Rough figures, taken from calculations and perturbed at random

A nearest-neighbor Ge$_{\mathrm{Zr}}$–Mg$_{\mathrm{Zr}}$ pair in monoclinic ZrO$_2$ was studied in approximate HSE06 (remark: the host may rearrange around Ge_Zr–Mg_Zr(0)), where its transition level above valence band (0/-2) equals 2.05 eV. Within approximate HSE06, a nearest-neighbor Ga$_{\mathrm{Al}}$–Zr$_{\mathrm{Al}}$ pair in AlN is found to have a transition level above valence band (0/-1) of 5.13 eV. Within approximate HSE06, Cl on S's site next to a vacancy of Mo in 2H-MoS2 [P63/mmc] is found to have a transition level above valence band (0/-1) of 0.56 eV. Within approximate HSE06, a nearest-neighbor Al$_{\mathrm{Ga}}$–N$_{\mathrm{O}}$ pair in InGaZnO$_4$ [P2/m] (modeled as an ordered alloy) (remark: Al_Ga–N_O(+4) has rearranged away from the named sites; Al_Ga–N_O(+4) may not be converged) is found to have a transition level above valence band (+4/+2) of 1.15 eV. Within approximate HSE06, Mg on Hf's site next to Ti on Hf's site in monoclinic HfO2 [P21/c] is found to have a transition level above valence band (0/-2) of 1.48 eV. A nearest-neighbor N$_{\mathrm{O}}$–H$_{\mathrm{i}}$ pair in β-Ga$_2$O$_3$ was studied in approximate HSE06 (remark: N_O–H_i(+5) may not be converged), where its transition level above valence band (+5/+3) equals 0.67 eV. A nearest-neighbor As$_{\mathrm{Si}}$–C$_{\mathrm{O}}$ pair in low quartz (SiO$_2$) was studied in approximate HSE06 (remark: As_Si–C_O can rearrange into a lower defect), where its transition level above valence band (0/-1) equals 5.62 eV. A nearest-neighbor C$_{\mathrm{Al}}$–Mg$_{\mathrm{Al}}$ pair in alpha-Al$_2$O$_3$ [R-3c] was studied in approximate HSE06, where its transition level above valence band (+2/+1) equals 0.68 eV. A nearest-neighbor N$_{\mathrm{O}}$–V$_{\mathrm{O}}$ pair in hafnon (HfSiO$_4$) was studied in approximate HSE06 (remark: the host may rearrange around N_O–v_O(+6); N_O–v_O(+6) may not be converged), where its transition level above valence band (+6/+3) equals 0.56 eV. Within approximate HSE06, S on Si's site next to interstitial Ni in diamond cubic Si [Fd-3m] is found to have a transition level above valence band (+1/0) of 0.96 eV. Ge on In's site next to N on O's site in bixbyite In2O3 [Ia-3] was studied in approximate HSE06 (remark: the host may rearrange around Ge_In–N_O(+5); Ge_In–N_O(+5) may not be converged), where its transition level above valence band (+5/+3) equals 0.58 eV. Within approximate HSE06, Ti on Si's site next to a vacancy of Si in 4H-SiC [P63mc] (remark: Ti_Si–v_Si(-4) may not be converged; Ti_Si–v_Si can rearrange into a lower defect) is found to have a transition level above valence band (-3/-4) of 3.89 eV. Within approximate HSE06, Si on B's site next to a vacancy of B in cubic BAs [F-43m] is found to have a transition level above valence band (+1/0) of -0.06 eV. A nearest-neighbor F$_{\mathrm{O}}$–V$_{\mathrm{Ti}}$ pair in anatase TiO$_2$ was studied in approximate HSE06 (remark: the host may rearrange around F_O–v_Ti(+1)), where its transition level above valence band (+1/-3) equals 2.1 eV. Within approximate HSE06, a H$_{\mathrm{i}}$ center in Cu$_2$O [Pn-3m] is found to have a transition level above valence band (+1/0) of 0.65 eV. Within approximate HSE06, a nearest-neighbor Zn$_{\mathrm{Sn}}$–Zn$_{\mathrm{Sn}}$ pair in rutile SnO$_2$ [P4$_2$/mnm] (remark: Zn_Sn–Zn_Sn(-4) may not be converged) is found to have a transition level above valence band (-3/-4) of 3.13 eV. A nearest-neighbor P$_{\mathrm{Si}}$–V$_{\mathrm{O}}$ pair in zircon-type ZrSiO$_4$ was studied in approximate HSE06, where its transition level above valence band (+3/+1) equals 2.16 eV. Be on Ga's site next to a vacancy of As in CuAu-I ordered InGaAs2 [P-4m2] (an ordered alloy) was studied in approximate HSE06, where its transition level above valence band (+2/0) equals -0.13 eV. Within approximate HSE06, a nearest-neighbor P$_{\mathrm{Ge}}$–Si$_{\mathrm{Ge}}$ pair in α-quartz GeO$_2$ (remark: P_Ge–Si_Ge(-1) has rearranged away from the named sites; the host may rearrange around P_Ge–Si_Ge(-1)) is found to have a transition level above valence band (+1/-1) of 5.59 eV. A nearest-neighbor Cu$_{\mathrm{Ga}}$–H$_{\mathrm{i}}$ pair in GaAs was studied in approximate HSE06, where its transition level above valence band (0/-1) equals 0.3 eV. Within approximate HSE06, a nearest-neighbor C$_{\mathrm{Ga}}$–Fe$_{\mathrm{Ga}}$ pair in GaN is found to have a transition level above valence band (+1/0) of 2.48 eV. Within approximate HSE06, F on O's site next to a vacancy of Sc in cubic Sc2O3 [Ia-3] (remark: the host may rearrange around F_O–v_Sc(+1)) is found to have a transition level above valence band (+1/-2) of 1.56 eV. A Si$_{\mathrm{Hf}}$ center in HfZrO$_4$ [Pc] (modeled as an ordered alloy) was studied in approximate HSE06, where its transition level above valence band (0/-1) equals 4.99 eV. A nearest-neighbor In$_{\mathrm{Sn}}$–In$_{\mathrm{Sn}}$ pair in tetragonal SnO was studied in approximate HSE06, where its transition level above valence band (0/-1) equals 0.72 eV.